Neural-network predictions for possibly hypothetical materials (not calculations)

We ran ML-r2SCAN+U and HSE06 on K$_{4}$NaV$_{3}$O$_{3}$F$_{11}$ in I4mm and found that its static k value is 8.